Estimates, from a fitted model

ML-estimated index n
SrK2S2O8 is 1.6
vanadium tin iodide (V2SnI6) is 2.5
SrFe2(GeO4)2 is 1.9
Cs2Mn2S3O12 is 1.6
lanthanum manganese niobium oxide (LaMnNbO6) is 2.3
potassium lanthanum bromide (K3LaBr6) is 1.7
K0.96Cs0.04PH2O4 is 1.5
lithium beryllium niobium oxide (LiBe4NbO7) is 1.9
magnesium neodymium gallium oxide (MgNdGaO4) (P212121, orthorhombic) is 2.0
ZnNiSi2Te6 is 3.7
KH2SbO4 is 1.7
CaBr2O2 is 1.9
P2H8TeCl6 (Fm-3m, cubic) is 1.8
NaK2GeF6 is 1.4
thulium scandium oxide (TmScO3) is 2.1
tin tantalum fluoride (SnTaF7) is 1.6
aluminum gallium arsenide (Al0.52Ga0.48As) (F-43m, cubic) is 3.1
lithium lutetium chromium fluoride (LiLu0.995Cr0.005F4) is 1.4
KCu2As3WO13 is 1.8
K2PtF4 is 1.5
magnesium thallium fluoride (Mg3TlF7) is 1.5
YbNaSe2O8 is 1.7
NdRbSi3O8 (P-1, triclinic) is 1.6
SrBr2O6 is 1.7
LaKSi2O6 is 1.7
Ca0.2625Zn0.0875Sr0.33Ba0.32F2 (Fm-3m) is 1.5
Be4LiPO7 is 1.6
BaK2H4S2O10 is 1.5
zirconium cadmium oxide (Zr0.5Cd0.5O2) is 2.1
cadmium lead fluoride (Cd0.11Pb0.89F2) (Fm-3m, cubic) is 1.8
Yb2SiO5 is 1.8
Ba2CaZn2I2F8 is 1.7